Surrogate-model predictions

CdI2-type PdTe2(0001) on a cubic InP(111)B substrate | ML-predicted r²SCAN+rVV10 (remark: this method failed a lab check: work of separation) | interface separation energy: 0.65 J/m2
Pnma CaTiO3(010) on I41/a SrWO4(001) | ML-predicted r²SCAN+rVV10 | interface separation energy: 1.38 J/m2
monoclinic ZrSe3(001) on an orthorhombic BaCO3(101) substrate | ML-predicted r²SCAN+rVV10 | interface separation energy: 0.27 J/m2
tetragonal Ta3B2(100) on an orthorhombic ZnCl2(110) substrate | ML-predicted r²SCAN+rVV10 (remark: this method failed a lab check: work of separation) | interface separation energy: 1.72 J/m2
cubic Ir(110) on an ε-Ni3N(10-11) substrate | ML-predicted r²SCAN+rVV10 | interface separation energy: 4.97 J/m2
cubic TaIr3(100) on a cubic CdSe(100) substrate | ML-predicted r²SCAN+rVV10 (remark: this method failed a lab check: work of separation) | interface separation energy: 2.71 J/m2
hexagonal Cr2AlC(10-10) on a TiO2(110) (P4_2/mnm) substrate | ML-predicted r²SCAN+rVV10 (remark: this method failed a lab check: work of separation) | interface separation energy: 1.39 J/m2
cubic SrTl(111) on a face-centered cubic Rh(111) substrate | ML-predicted r²SCAN+rVV10 | interface separation energy: 2.84 J/m2
orthorhombic ScGe(010) on a cubic InP(110) substrate | ML-predicted r²SCAN+rVV10 (remark: this method failed a lab check: work of separation) | interface separation energy: 1.46 J/m2
P3121 Se(10-10) on Ibam Ba2ZnBi2(010) | ML-predicted r²SCAN+rVV10 | interface separation energy: 0.67 J/m2
cubic PbTe(110) on a MoSi2-type OsAl2(001) substrate | ML-predicted r²SCAN+rVV10 | interface separation energy: 1.26 J/m2
Rh(001)/RuB2(210) | ML-predicted r²SCAN+rVV10 (remark: this method has passed no lab check, and failed one on pairs that react) | work of interfacial separation per unit area: 4.45 J/m2